ML estimates for materials that may not exist (not simulated directly):

When the interface of NaNbO3 with NaTa0.5Sb0.5O3, strained to SrZr0.25Sn0.75O3 (001) is calculated with an ML model of a dielectric-dependent hybrid + SOC (remark: this method failed a lab check), the Ec(NaTa0.5Sb0.5O3) - Ec(NaNbO3) is 0.96 eV.
When the interface of SrZrO3 with AgNb0.75Sb0.25O3, strained to Ba0.5Sr0.5HfO3 (001) is calculated with an ML model of a dielectric-dependent hybrid + SOC (remark: this method failed a lab check), the Ec(AgNb0.75Sb0.25O3) - Ec(SrZrO3) is -2.43 eV.
We ran an ML model of a dielectric-dependent hybrid + SOC on the interface of PbTiO3 with YInO3, strained to BiScO3 (001) (remark: this method failed a lab check) and found that its Ec(YInO3) - Ec(PbTiO3) is 1.49 eV.
We ran an ML model of a dielectric-dependent hybrid + SOC on the interface of SrTiO3 with NaNbO3, strained to Sr0.5Ca0.5TiO3 (001) (remark: this method failed a lab check) and found that its Ec(NaNbO3) - Ec(SrTiO3) is -0.37 eV.
We ran an ML model of a dielectric-dependent hybrid + SOC on the interface of Ba0.5Pb0.5SnO3 with CaZrO3, strained to BaSnO3 (001) (remark: this method failed a lab check) and found that its Ec(CaZrO3) - Ec(Ba0.5Pb0.5SnO3) is 2.69 eV.
When the interface of La0.5Y0.5InO3 with Ba0.5Pb0.5Sn0.25Ti0.75O3, strained to PrScO3 (001) is calculated with an ML model of a dielectric-dependent hybrid + SOC (remark: this method failed a lab check), the Ec(Ba0.5Pb0.5Sn0.25Ti0.75O3) - Ec(La0.5Y0.5InO3) is -1.58 eV.
When the interface of NaSbO3 with SrSnO3, strained to CaHfO3 (001) is calculated with an ML model of a dielectric-dependent hybrid + SOC (remark: this method failed a lab check), the Ec(SrSnO3) - Ec(NaSbO3) is 1.43 eV.
When KTa0.75Sb0.25O3/AgNbO3 on PbSnO3(001) is calculated with an ML model of a dielectric-dependent hybrid + SOC (remark: this method failed a lab check), the Ec(AgNbO3) - Ec(KTa0.75Sb0.25O3) is -0.74 eV.
When the interface of KTaO3 with PbHfO3, strained to SrZrO3 (001) is calculated with an ML model of a dielectric-dependent hybrid + SOC (remark: this method failed a lab check), the Ec(PbHfO3) - Ec(KTaO3) is 0.49 eV.
When the interface of KTaO3 with Ba0.5Sr0.5Hf0.25Ti0.75O3, strained to PbSnO3 (001) is calculated with an ML model of a dielectric-dependent hybrid + SOC (remark: this method failed a lab check), the Ec(Ba0.5Sr0.5Hf0.25Ti0.75O3) - Ec(KTaO3) is -0.07 eV.
We ran an ML model of a dielectric-dependent hybrid + SOC on β-Al1.25In0.25Ga0.5O3/β-AlIn0.25Ga0.75O3 on β-Al1.5In0.5O3(001) (remark: this method failed a lab check) and found that its Ec(β-AlIn0.25Ga0.75O3) - Ec(β-Al1.25In0.25Ga0.5O3) is -0.12 eV.
When β-Al0.5Ga1.5O3/β-AlIn0.5Ga0.5O3 on β-Ga2O3(010) is calculated with an ML model of a dielectric-dependent hybrid + SOC (remark: this method failed a lab check), the Ec(β-AlIn0.5Ga0.5O3) - Ec(β-Al0.5Ga1.5O3) is -0.44 eV.
We ran an ML model of a dielectric-dependent hybrid + SOC on AgTa0.5Nb0.5O3/LaAl0.75Y0.25O3 on PrScO3(001) (remark: this method failed a lab check) and found that its Ec(LaAl0.75Y0.25O3) - Ec(AgTa0.5Nb0.5O3) is 2.80 eV.
We ran an ML model of a dielectric-dependent hybrid + SOC on the interface of Ca0.5Pb0.5TiO3 with CaHfO3, strained to Ba0.5Pb0.5TiO3 (001) (remark: this method failed a lab check) and found that its Ec(CaHfO3) - Ec(Ca0.5Pb0.5TiO3) is 2.69 eV.
When the interface of PbZr0.25Sn0.75O3 with AgTaO3, strained to K0.5Ag0.5Nb0.75Sb0.25O3 (001) is calculated with an ML model of a dielectric-dependent hybrid + SOC (remark: this method failed a lab check), the Ec(AgTaO3) - Ec(PbZr0.25Sn0.75O3) is -0.12 eV.
We ran an ML model of a dielectric-dependent hybrid + SOC on the interface of CaSnO3 with Ba0.5Ca0.5Sn0.75Ti0.25O3, strained to SrTiO3 (001) (remark: this method failed a lab check) and found that its Ec(Ba0.5Ca0.5Sn0.75Ti0.25O3) - Ec(CaSnO3) is 0.29 eV.
We ran an ML model of a dielectric-dependent hybrid + SOC on AgNbO3/Ba0.5Sr0.5Zr0.25Ti0.75O3 on Ba0.5Sr0.5Zr0.25Ti0.75O3(001) (remark: this method failed a lab check) and found that its Ec(Ba0.5Sr0.5Zr0.25Ti0.75O3) - Ec(AgNbO3) is 0.58 eV.
When the interface of PbTiO3 with PbHf0.75Sn0.25O3, strained to Ba0.5Pb0.5TiO3 (001) is calculated with an ML model of a dielectric-dependent hybrid + SOC (remark: this method failed a lab check), the Ec(PbHf0.75Sn0.25O3) - Ec(PbTiO3) is 0.44 eV.
When the interface of NaNbO3 with KTaO3, strained to LaAl0.75Sc0.25O3 (001) is calculated with an ML model of a dielectric-dependent hybrid + SOC (remark: this method failed a lab check), the Ec(KTaO3) - Ec(NaNbO3) is 0.30 eV.
We ran an ML model of a dielectric-dependent hybrid + SOC on the interface of KNb0.5Sb0.5O3 with PbTiO3, strained to KTa0.5Sb0.5O3 (001) (remark: this method failed a lab check) and found that its Ec(PbTiO3) - Ec(KNb0.5Sb0.5O3) is -0.75 eV.
We ran an ML model of a dielectric-dependent hybrid + SOC on the interface of SrSn0.25Ti0.75O3 with BiInO3, strained to LSAT (001) (remark: this method failed a lab check) and found that its Ec(BiInO3) - Ec(SrSn0.25Ti0.75O3) is 0.76 eV.
When CaSn0.75Ti0.25O3/LaGa0.75Sc0.25O3 on BaHf0.75Sn0.25O3(001) is calculated with an ML model of a dielectric-dependent hybrid + SOC (remark: this method failed a lab check), the Ec(LaGa0.75Sc0.25O3) - Ec(CaSn0.75Ti0.25O3) is 1.63 eV.
When the interface of β-AlGaO3 with β-Ga2O3, strained to β-AlIn0.5Ga0.5O3 (010) is calculated with an ML model of a dielectric-dependent hybrid + SOC (remark: this method failed a lab check), the Ec(β-Ga2O3) - Ec(β-AlGaO3) is -1.04 eV.
We ran an ML model of a dielectric-dependent hybrid + SOC on the interface of LaIn0.25Lu0.75O3 with Na0.5Ag0.5SbO3, strained to SrSnO3 (001) (remark: this method failed a lab check) and found that its Ec(Na0.5Ag0.5SbO3) - Ec(LaIn0.25Lu0.75O3) is -4.04 eV.